Rough figures, taken from calculations and perturbed at random.

Going by approximate HSE06, the pair binding energy for neutral defects (positive if bound) for a defect pair of a N vacancy and As incorporated on the N sublattice (VN–AsN) in gallium nitride should be about 0.61 eV.
Question: For a defect pair of P incorporated on the C sublattice and N incorporated on the C sublattice (PC–NC) in 4H-silicon carbide (P63mc), what is the pair binding energy for neutral defects (positive if bound) in approximate HSE06? Answer: about 0.77 eV.
The approximate HSE06 functional places the pair binding energy for neutral defects (positive if bound) for a defect pair of the F interstitial and Al incorporated on the Zn sublattice (F_i–Al_Zn) in IGZO (P2/m, atomically ordered alloy) (remark: F_i can rearrange into a lower defect) at about 2.69 eV.
For a defect pair of an O vacancy and Sc incorporated on the Hf sublattice (VO–ScHf) in ordered Hf0.5Zr0.5O2 (Pc, atomically ordered alloy), the approximate HSE06 pair binding energy for neutral defects (positive if bound) is about 3.39 eV.
Turning to a defect pair of Y incorporated on the Hf sublattice and P incorporated on the Si sublattice (YHf–PSi) in hafnon (hafnium silicate), the approximate HSE06 pair binding energy for neutral defects (positive if bound) amounts to about 6.87 eV.
Here the pair binding energy for neutral defects (positive if bound) for a defect pair of a N vacancy and C incorporated on the B sublattice (VN–CB) in h-boron nitride (remark: C_B–v_N can rearrange into a lower defect) is given by approximate HSE06 as 2.18 eV.
